Estimates for ideal, clean interfaces

P63/mmc Ti2GaC(0001) on P6222 TaGe2(10-10) / estimated r2SCAN+rVV10 / interface separation energy: 3.9 J m-2
HfO2(100) (P42/nmc) covered by LaCuOS(001) (P4/nmm) / estimated r2SCAN+rVV10 / interface separation energy: 1.1 J m-2